crystal; space group; functional; resistivity times mean free path along best axis [×10⁻¹⁶ Ω m²]
Sr2CuAu4Ga3; P-4m2, no. 115; ML-r2SCAN; 12
TaScAu; P21/m; ML-r2SCAN; 13
Zr2RuGa8; P4/mmm, no. 123; ML-r2SCAN; 12
LaZn2Ni; Pmma, no. 51; ML-r2SCAN; 12
BaScAu; P4/nmm; ML-r2SCAN; 15
LaZn4Ga2; Cmmm, no. 65; ML-r2SCAN; 13
Ni2Pd; I41/amd, no. 141; ML-r2SCAN; 6.6
BaIn2Si2; Cmcm; ML-r2SCAN; 35
Ti2WPd3; R-3m, no. 166; ML-r2SCAN; 10
Ba4IrSn; C2/c, no. 15; ML-r2SCAN; 43
CsCaZr2Cu4; Cm, no. 8; ML-r2SCAN; 17
Ca5Rh6In; Cmmm; ML-r2SCAN; 12
Fe8NiPd3; P4/mmm, no. 123; ML-r2SCAN; 9
Zr6Rh5Ir; Immm, no. 71; ML-r2SCAN; 8
Sc2Ta3Al9; C2/c, no. 15; ML-r2SCAN; 24
Nd6InCu2Si9; P1, no. 1; ML-r2SCAN; 27
ScNbSi; P4/nmm, no. 129; ML-r2SCAN; 14
Hf3GaCN; P-3m1; ML-r2SCAN; 19
Ca3BeIr; P21/m, no. 11; ML-r2SCAN+rVV10; 18
Ca2IrSn; P21/m; ML-r2SCAN; 13
Pd2Pt3In2; C2/m, no. 12; ML-r2SCAN; 10
Zr10Ga3Sb3; P-62m, no. 189; ML-r2SCAN; 21
Ta6GaC4; Cmcm, no. 63; ML-r2SCAN; 17
AuPtSb; I4mm, no. 107; ML-r2SCAN; 10